Estimated by a model fitted to DFT

## PtGe2(110) deposited on Ti3AlN(110)
estimated r2SCAN+rVV10 results
W_sep: 4.4 J/m2

## Fm-3m La(100) on Im-3m W(111)
estimated r2SCAN+rVV10 results
W_sep: 3.5 J/m2

## R-3m Ca2Pt3O8(0001) on Fm-3m Li2O(111)
estimated r2SCAN+rVV10 results
W_sep: 1.2 J/m2

## WB(001) deposited on BeF2(10-11)
estimated r2SCAN+rVV10 results
remark: this method failed a lab check: work of separation
W_sep: 0.8 J/m2

## C2/m NbAs2(20-1) on P-3m1 BaMg2Bi2(0001)
estimated r2SCAN+rVV10 results
remark: this method failed a lab check: work of separation
W_sep: 1.1 J/m2

## AuZn(110) deposited on LaMg2(110)
estimated r2SCAN+rVV10 results
W_sep: 2.6 J/m2

## WC(10-11) deposited on PrMg(100)
estimated r2SCAN+rVV10 results
W_sep: 3.4 J/m2

## PdTe(10-10) deposited on PtCoO2(11-20)
estimated r2SCAN+rVV10 results
W_sep: 1.2 J/m2